ML-r2SCAN meta-GGA gives the (121) facet of Zn2AuMgLa (Imm2, orthorhombic) a γ_surf of 0.96 J/m^2.